Machine-learning estimates for materials that may not exist (not first-principles results):

When Na₃NbTe₂S₂ (I4̄3m) is calculated with ML-r2SCAN and r2SCAN+rVV10, the high-frequency relative permittivity is 4.97.
We ran ML-r²SCAN on lithium tetraiodozincate (Fd3̄m) and found that its high-frequency dielectric constant ε_∞ (r2SCAN) is 4.16.